{"formula": "niobium(II) oxide", "sg": "P-6m2, hexagonal", "case": "(10-10) surface", "xc": "ML-r2SCAN+rVV10", "surface energy per unit area [J/m2]": 1.7}
{"formula": "Sr3CaO", "sg": "Pm-3m", "case": "(100) surface", "xc": "ML-r2SCAN meta-GGA", "E_vac − EF [eV]": 2.6}
{"formula": "Zr3Sn2Se8", "sg": "C2/m, monoclinic", "case": "N_Sn center", "xc": "ML-r2SCAN+rVV10 with HSE06 band edges", "remark": "further charges may be stable", "transition level ε(0/+1) measured from the VBM [eV]": 0.1}
{"formula": "HgBa7Te8", "sg": "F-43m, cubic", "xc": "ML-r2SCAN+rVV10", "mean linear CTE at room temperature [ppm/°C]": 12}
{"formula": "CaMn(SO4)2", "sg": "P-1, triclinic", "xc": "ML-r2SCAN+U", "effective mass of electrons [m_e]": 1.0}
{"formula": "Y2FeRh4B4", "sg": "Fmmm", "case": "Fe and Rh on each other's sites, charge: 0", "xc": "ML-r2SCAN meta-GGA", "defect formation energy E_form of a closely spaced antisite pair [eV]": 0.1}
{"formula": "SnAu2Te2", "sg": "I4_1/amd, tetragonal", "case": "Au_i center, at the chemical potential limit most favorable to the defect", "xc": "ML-r2SCAN+rVV10 with HSE06 band edges", "remark": "further charges may be stable", "defect formation energy at mid-gap [eV]": 0.6}
{"formula": "elemental bismuth-II", "case": "Mn in dilute solid solution", "xc": "ML-r2SCAN+rVV10", "ΔH_sol (elemental solute reference) [eV]": 0.7}
{"formula": "In4Ge4Sn4AsP3", "sg": "Cm, monoclinic", "xc": "ML-r2SCAN+rVV10", "static k value": 17}
{"formula": "germanium(II) selenide", "sg": "Pnma, orthorhombic", "case": "temperature: 300", "xc": "ML-r2SCAN+rVV10", "average lattice thermal conductivity κL at room temperature without isotope scattering (Boltzmann transport equation, r2SCAN) [W m⁻¹ K⁻¹]": 5}
{"formula": "LiCuUS3", "sg": "Cmcm", "case": "Li vacancy", "xc": "ML-r2SCAN with HSE06 band edges", "remark": "further charges may be stable", "transition level ε(−1/0) measured from the VBM [eV]": 0.4}
{"formula": "SrSc4O7", "sg": "C2/c, monoclinic", "case": "(1 1 0) surface", "xc": "ML-r2SCAN meta-GGA", "ΔE_ads(OH) at the r²SCAN level [eV]": 0.7}